Estimates, from a fitted model

# ML-estimated mean atomic volume [Å³]; ML-estimated heat conductivity [W/(m K)]; ML-estimated Young modulus [gigapascals]
AgC2H8O4ReS2 = 11.58, 1.15, 20.1
InPr2P3 = 24.0, 1.87, 101
Co0.21Ni2.79Sn2S2 = 16.14, 12.8, 106
LiV4O10 = 11.66, 2.78, 103
EuSiMn = 21.7, 3.69, 90
K2NaTmF6 = 16.14, 2.01, 54
H6SeCN5O2F5 = 10.86, 1.00, 15.4
CsMgH2C3O7 = 12.55, 1.67, 45.6
MnAgCl3O9 = 14.63, 1.11, 25.7
orthorhombic HgBrC4N4 [Pbcm] = 19.14, 1.81, 12.3
tetragonal KGe2AlO6 [I4_1/acd] = 13.18, 3.44, 120
NaH4ZnSeO6F = 10.55, 1.09, 49.8
K2NiO4Sn = 15.69, 3.05, 79
Gd3VO7 = 13.31, 1.27, 166
Li2Lu3Sn3 = 23.0, 10.5, 96
Sr2TiCu4O8 = 12.18, 2.00, 135